Calculated results with some random noise added

approximate HSE06 run on monoclinic HfO2, first-neighbour pair formed by one Zr atom in place of a host Hf atom and a single H interstitial finished: pair binding energy for a Fermi level at the host's own trapped hole's level = 0.12 eV
approximate HSE06 run on wurtzite GaN, Ge in place of one Ga atom paired with Mn in place of one Ga atom finished: binding energy, neutral complex from neutral partners = 2.01 eV
approximate HSE06 run on silicon, P on Si's site next to interstitial Si (remark: P_Si–Si_i(0) has rearranged away from the named sites) finished: complex binding energy for total charge 0 = 1.27 eV